Approximate values from a learned model for materials that may not exist (not first-principles results)

Calculations on orthorhombic As3LaZn3 (space group #62) with ML-r2SCAN yield a bulk modulus B_0 of 69 GPa.
Calculations on rhombohedral OPoTa (space group #166) with ML-r2SCAN+rVV10 yield a rigidity modulus of 28.5 GPa.